Estimates for ideal, clean interfaces

Formula; Method; Remark; Work of separation (WoS) [J/m²]
P-6m2 TaN(11-20) on Fm-3m ScSb(100); ML-predicted r2SCAN+rVV10; -; 2.23
film of Fm-3m HfC(100) on Pm-3m SmRh(100); ML-predicted r2SCAN+rVV10; -; 3.21
film of Im-3m Mo(100) on Fm-3m Rb2TeCl6(110); ML-predicted r2SCAN+rVV10; this method failed a lab check: work of separation; 2.29
film of Fm-3m Ir(110) on I41md TaP(101); ML-predicted r2SCAN+rVV10; -; 4.92
film of Fm-3m VN(100) on F-43m SiC(110); ML-predicted r2SCAN+rVV10; this method failed a lab check: work of separation; 1.92
film of Pm-3m TiIr3(100) on P63/mmc Ti(0001); ML-predicted r2SCAN+rVV10; -; 6.65
film of Fm-3m Al(110) on Pn-3m Cu2O(110); ML-predicted r2SCAN+rVV10; this method failed a lab check: work of separation; 2.55
film of P-3m1 Ge2As2Te5(0001) on P63/mmc MoS2(0001); ML-predicted r2SCAN+rVV10; -; 0.3